# Output of a DFT surrogate for real and hypothetical materials (not first-principles results)

ordered ZnTe₀.₅S₀.₅ (R3m, no. 160), (11-23) surface
functional: ML-r2SCAN
ionization potential: 5.41 eV

AgBiO₂ (silver bismuth oxide) (R-3m, no. 166), (11-20) surface
functional: ML-r2SCAN
ionization potential: 4.55 eV

I(CN₂)F (Cmcm, no. 63), (131) surface
functional: ML-r2SCAN
ionization potential: 6.89 eV

InBaW₂O₈ (indium barium tungsten oxide) (P-1, no. 2), (011) surface
functional: ML-r²SCAN+rVV10
ionization potential: 5.18 eV

PuSr₂S₄ (plutonium strontium sulfide) (Pbam, no. 55), (110) surface
functional: ML-r²SCAN+rVV10
ionization potential: 4.16 eV

Na₃Li₃Np₄Pa₂N₁₂ (P2₁, no. 4), (201) surface
functional: ML-r2SCAN
ionization potential: 2.82 eV

SrRh2O4 (Fd-3m), (311) surface
functional: ML-PBEsol
ionization potential: 3.51 eV

Ca₂GaInO₅ (calcium gallium indium oxide) (Pnma, no. 62), (130) surface
functional: ML-r2SCAN
ionization potential: 5.45 eV